{"compound": "amorphous Zn69In16Ga9Sn6 oxide", "method": "ML-r2SCAN+rVV10", "remark": "a learned potential made the glass", "Young's modulus [GPa]": 100}